One useful number: Rb₂Hf₂Be₃Se₅S₃ has an ML-estimated melting temperature T_m of 1300 kelvin.
Quick answer: NaLi₂As has a room-temperature ML-estimated melting temperature of 1070 kelvin.
In the case of YbSn₀.₀₈Ga₀.₉₂, the room-temperature ML-estimated temperature of fusion is 1300 kelvin.
pretty sure the ML-estimated melting point of Fm3̄m LiI₀.₂Cl₀.₈ is 810 K